Surrogate-model predictions for real and hypothetical materials

Ra5GeP2 (space group C2/c) was studied in ML-HSE06, where its predicted E_gap equals 0.20 eV.